Machine-learning estimates, not calculations

Calculations on vanadium diffusing interstitially in monoclinic zirconium(IV) oxide (P2$_1$/c, monoclinic) (doubly positive) with ML-DFT (r2SCAN) yield a migration barrier of 2.68 eV.
Calculations on B_i(-1) in Y3Al5O12 (garnet) with surrogate r2SCAN yield a migration barrier of 1.31 eV.
Calculations on substitutional Sc on the Si sublattice diffusing with a Si vacancy with charge +1 in silicon with ML-predicted r2SCAN yield a kinetic barrier to long-range diffusion of 2.19 eV.
Calculations on Te on the O site paired with a O vacancy in charge state 0 in α-Al2O3 with surrogate HSE06 yield a kinetic barrier to long-range diffusion of 5.03 eV.
Calculations on the Sc interstitial [+3] in ZnTe (F-43m) (zinc-blende) with ML-estimated r2SCAN yield a long-range migration barrier of 1.28 eV.
With estimated r2SCAN, we obtain for Br(i) carrying total charge -1 in ZnSe (F-43m) (zinc-blende) a migration enthalpy of 0.78 eV.
With ML-r2SCAN, we obtain for Ru(i) [+3] in HfO2 (polar orthorhombic) a rate-limiting migration barrier of 3.21 eV.
Calculations on Fe migration by the vacancy mechanism in SiC (F-43m) (3C, on C's site, paired with a vacancy of C, charge -1) with ML-predicted r2SCAN yield a migration enthalpy of 4.48 eV.
With ML-r2SCAN, we obtain for migration of interstitial tellurium in C (Fd-3m) (diamond-cubic, charge +2) an activation energy for migration of 5.99 eV.
With ML-estimated r2SCAN, we obtain for Ti(i) with charge +3 in wurtzite AlN a long-range migration barrier of 1.97 eV.
Calculations on the O_Te-V_Te pair carrying total charge +2 in CdTe (zinc-blende) with estimated r2SCAN yield a rate-limiting migration barrier of 1.23 eV.